# Estimates from a network trained on simulations for materials that may not exist (not simulated directly)

ML-DFT (r2SCAN) gives L21 Pd2MnIn a phonon free energy F_ph(50 K) of 22.8 meV atom⁻¹.